# Machine-learning estimates

Ba3Pd6PtB2 in Pmn21, no. 31 by ML-DFT (r2SCAN) => absorption of a small sphere in water (400 to 700 nm) 18.0 μm²/μm³
KPd2As2 in I4/mmm, no. 139 by ML-DFT (r2SCAN) => absorption of a small sphere in water (400 to 700 nm) 24.0 μm²/μm³
La2Ru2Ga5 in P4/mmm, no. 123 by ML-DFT (r2SCAN) => absorption of a small sphere in water (400 to 700 nm) 13.4 μm²/μm³
Rh4Ag5Ga2 in Cmm2, no. 35 by ML-DFT (r2SCAN) => absorption of a small sphere in water (400 to 700 nm) 18.9 μm²/μm³
Zr3Rh2Si3 in Cmcm, no. 63 by ML-DFT (r2SCAN) => absorption of a small sphere in water (400 to 700 nm) 13.4 μm²/μm³
CaAu4ZnAl2 in R-3m, no. 166 by ML-DFT (r2SCAN) => absorption of a small sphere in water (400 to 700 nm) 16.0 μm²/μm³
Mg3Ir2Cu in Cmmm by ML-DFT (r2SCAN) => absorption of a small sphere in water (400 to 700 nm) 19.8 μm²/μm³
CrCo2Mg in P4/mmm, no. 123 by ML-DFT (r2SCAN) => absorption of a small sphere in water (400 to 700 nm) 10.3 μm²/μm³
Sr6BaZn5 in Cmmm, no. 65 by ML-DFT (r2SCAN) => absorption of a small sphere in water (400 to 700 nm) 42.5 μm²/μm³
Y3Mn2B4Au2N3 in I4/mmm, no. 139 by ML-DFT (r2SCAN) => absorption of a small sphere in water (400 to 700 nm) 18.9 μm²/μm³
Pd4Pt5Al in P4/mmm, no. 123 by ML-DFT (r2SCAN) => absorption of a small sphere in water (400 to 700 nm) 14.8 μm²/μm³
Pd2Pt5Au4 in P2/m, no. 10 by ML-DFT (r2SCAN) => absorption of a small sphere in water (400 to 700 nm) 16.4 μm²/μm³